Approximate values from a learned model for known or invented materials (not calculations)

ML-HSE06 + spin-orbit coupling predicts that Ge/In0.125Al0.875As on In0.125Ga0.875As(001) (remark: this method failed a lab check) has a band offset VBM(Ge) − VBM(In₀.₁₂₅Al₀.₈₇₅As) of 1.09 eV. ML-r2SCAN+rVV10 gives a Rh(001) coating on olivine-type BeAl₂O₄(101) (remark: this method failed a lab check) an interfacial cleavage energy of 1.67 J m⁻². ML-r2SCAN+rVV10 gives a neutral Sn vacancy in SnTe in Pnma (Sn-rich) an E_f of 1.09 eV. ML-r2SCAN gives a dilute Si impurity in Co in Fm3̄m, #225 an impurity solution energy relative to its pure element of -1.11 eV. ML-HSE06 predicts that the arsenic self-interstitial in ordered InAs₀.₈₇₅P₀.₁₂₅ in F4̄3m, #216 (remark: further charges may be stable) has a trap level Et − Ev (+1/0) of 0.47 eV. ML-r2SCAN gives DyRh2B2 in I4/mmm a bulk resistivity at room temperature of 15.7 μΩ cm. ML-r2SCAN gives the (B_Au + Au_B) defect complex in Au₅B₂ in C2/c, #15 (charge: 0) a formation energy of a pair of neighbouring anti-site defects of 3.02 eV. ML-r2SCAN with HSE06 band edges gives a missing oxygen atom in Y₄CrOS₆ in Pmn2₁, #31 (Δμ at the growth limit of lowest defect ΔHf) (remark: further charges may be stable) a formation energy (EF = Eg/2) of 1.25 eV. ML-r2SCAN gives SrCa₃SiO₆ in I4̄3m, #217 an average electron effective mass of 0.51 m0. ML-r2SCAN gives BiTa3Te5 in Cm an E_form of -0.32 eV/atom. ML-PBEsol gives Li₂Al₄B₅ in Fmmm, #69 a K0 of 100 GPa. ML-r2SCAN+rVV10 predicts that amorphous Al92Co8 oxide (remark: a learned potential made the glass) has a mass density (ρ) of 3.35 g/cm^3. ML-HSE06 predicts that Ba₄As₂Se in Fd3̄m, #227 has an electronic contribution to the dielectric constant of 5.01. ML-r2SCAN+rVV10 predicts that a Mg(0001) coating on sinoite-type Si₂N₂O(110) (remark: this method failed a lab check) has an interfacial cleavage energy of 1.59 J m⁻². ML-r2SCANh gives CuInSiAs₂Te in C222₁, #20 (remark: without LO-TO splitting) a highest Γ-point phonon frequency of 416 cm-1. ML-HSE06 predicts that RbVBr₆ in C2/c, #15 has an estimated bandgap energy of 1.07 eV.